# A fitted model's guesses for possibly hypothetical materials (not first-principles results)

formula, functional, remark, result
orthorhombic AlGaN2(100) [wurtzite (11-20)] with an orthorhombic MgSiN2(100) overlayer, ML-r2SCAN+rVV10 with HSE06 band edges, -, valence band offset ΔEv (positive if lower in AlGaN2) -0.33 eV
cubic Si(111) with a rhombohedral NiCl2(0001) overlayer, ML-r2SCAN+rVV10 with HSE06 band edges, -, valence band offset ΔEv (positive if lower in Si) -2.52 eV
tetragonal CaZnF4(112) with a tetragonal TlAlF4(001) overlayer, ML-r2SCAN+rVV10 with HSE06 band edges, -, valence band offset ΔEv (positive if lower in CaZnF4) 3.04 eV
Pm-3m CsPbCl3(110) on Fm-3m LaP(100), ML-r2SCAN+rVV10 with HSE06 band edges, -, valence band offset ΔEv (positive if lower in LaP) -0.96 eV
tetragonal Cu2ZnSnS4(001) with an orthorhombic CaMnO3(010) overlayer, ML-r2SCAN+rVV10 with HSE06 band edges, -, valence band offset ΔEv (positive if lower in Cu2ZnSnS4) -1.21 eV
cubic BaSnO3(100) with a tetragonal ZnF2(100) overlayer, ML-r2SCAN+rVV10 with HSE06 band edges, -, valence band offset ΔEv (positive if lower in BaSnO3) -1.75 eV
cubic ScN(100) with an orthorhombic ZrO2(100) overlayer, ML-r2SCAN+rVV10 with HSE06 band edges, -, valence band offset ΔEv (positive if lower in ScN) -2.53 eV
rhombohedral NaLuS2(0001) with a trigonal Ho2O2Se(0001) overlayer, ML-r2SCAN+rVV10 with HSE06 band edges, 4f levels left out, valence band offset ΔEv (positive if lower in NaLuS2) -0.46 eV
orthorhombic CsPbBr3(010) with a tetragonal AgLaOS(001) overlayer, ML-r2SCAN+rVV10 with HSE06 band edges, -, valence band offset ΔEv (positive if lower in CsPbBr3) 0.11 eV
cubic GaSb(110) with a cubic Cs2PtCl6(110) overlayer, ML-r2SCAN+rVV10 with HSE06 band edges, -, valence band offset ΔEv (positive if lower in GaSb) -2.49 eV
tetragonal CuGaS2(101) with a SiO2(101) (P41212) overlayer, ML-r2SCAN+rVV10 with HSE06 band edges, -, valence band offset ΔEv (positive if lower in CuGaS2) -3.49 eV
Pbam PbZrO3(001) on Pmn21 Cu2MgSiSe4(010), ML-r2SCAN+rVV10 with HSE06 band edges, -, valence band offset ΔEv (positive if lower in Cu2MgSiSe4) -1.12 eV
trigonal ZrS2(0001) with an orthorhombic SrCO3(001) overlayer, ML-r2SCAN+rVV10 with HSE06 band edges, -, valence band offset ΔEv (positive if lower in ZrS2) 0.44 eV
Pnma NdRhO3(100) on Fm-3m YN(100), ML-r2SCAN+rVV10 with HSE06 band edges, 4f levels left out, valence band offset ΔEv (positive if lower in YN) -0.94 eV
cubic BaZrO3(100) with a rhombohedral Ca2AsI(10-14) overlayer, ML-r2SCAN+rVV10 with HSE06 band edges, -, valence band offset ΔEv (positive if lower in BaZrO3) 3.28 eV
Fm-3m RbCl(100) on F-43m SiGe(110), ML-r2SCAN+rVV10 with HSE06 band edges, -, valence band offset ΔEv (positive if lower in SiGe) -2.92 eV